Surrogate-model predictions

hexagonal Li3P(0001)/monoclinic NdCuS2(001) by ML-estimated r2SCAN+rVV10 → work of separation 0.59 J/m²
rhombohedral ZnTiO3(0001)/monoclinic ZnSiO3(100) by ML-estimated r2SCAN+rVV10 → work of separation 1.92 J/m²